Compound & Space group & Method & Result \\
\hline
Ba2Pd4Pt3Bi & P-4m2 & ML-r2SCAN & Im ε$_{inter}$ at ħω = 1.5 eV 23 \\
orthorhombic Au$_3$Ge$_2$ & Fdd2, #43 & ML-r2SCAN & bulk resistivity times mean free path along the axis where the product is largest 19 ×10⁻¹⁶ Ω m² \\